Surrogate-model predictions

ferroelectric orthorhombic HfO₂, Ba-N pair (BaHf–NO) by ML-hybrid DFT (HSE06) (remark: shallow levels aren't counted) -> acceptor level (0/-1) below Ec 3.89 eV